Task: estimate the ML-DFT (r2SCAN) result for titanium on the aluminum site in hexagonal aluminum nitride (P63mc) (remark: further charges may be stable).
Answer: trap level E_t − E_v (0/1+) 3.8 eV

Task: estimate the ML-r²SCAN+rVV10 with HSE06 band edges result for F on Se's site in RbLuMnSe3 (Cmcm) (remark: further charges may be stable).
Answer: trap level E_t − E_v (0/1+) 2.0 eV

Q: What does ML-r²SCAN with HSE06 band edges give for an yttrium monovacancy in monoclinic Y6O5F8 (P21/c) (remark: further charges may be stable)?
A: The trap level E_t − E_v (0/1+) is 1.2 eV.

Q: What does ML-hybrid DFT (HSE06) give for oxygen on the arsenic site in triclinic Sr4Mg5CdSb8As4 (P1) (remark: further charges may be stable)?
A: The trap level E_t − E_v (0/1+) is 0.5 eV.

Task: estimate the ML-DD-RSH-CAM result for lithium on the magnesium site in orthorhombic Mg4Al5Si2SbN12 (Pmn21) (remark: further charges may be stable).
Answer: trap level E_t − E_v (0/1+) 0.4 eV

Q: What does ML-r²SCAN+rVV10 with HSE06 band edges give for sodium on the cesium site in tetragonal CsAgO (I4/mmm) (remark: further charges may be stable)?
A: The trap level E_t − E_v (0/1+) is 0.2 eV.

Task: estimate the ML-r²SCAN with HSE06 band edges result for titanium on the arsenic site in tetragonal Be2GeSiAs4 (I-4) (remark: further charges may be stable).
Answer: trap level E_t − E_v (0/1+) 0.2 eV

Task: estimate the ML-r²SCAN with HSE06 band edges result for tantalum on the hafnium site in orthorhombic strontium hafnate (Pnma) (remark: further charges may be stable).
Answer: trap level E_t − E_v (0/1+) 4.9 eV

Task: estimate the ML-r²SCAN+rVV10 with HSE06 band edges result for oxygen on the sulfur site in tetragonal aluminum thiophosphate (P-42c) (remark: further charges may be stable).
Answer: trap level E_t − E_v (0/1+) 0.1 eV

Task: estimate the ML-r²SCAN+rVV10 with HSE06 band edges result for interstitial Br in CuBrS3 (R-3) (remark: further charges may be stable).
Answer: trap level E_t − E_v (0/1+) 0.6 eV

Q: What does ML-r²SCAN with HSE06 band edges give for an oxygen monovacancy in orthorhombic MgSc2O4 (Cmcm) (remark: further charges may be stable)?
A: The trap level E_t − E_v (0/1+) is 4.3 eV.

Q: What does ML-hybrid DFT (HSE06) give for Mg on Cd's site in Ag2CdSnS4 (Pc) (remark: further charges may be stable)?
A: The trap level E_t − E_v (0/1+) is 0.0 eV.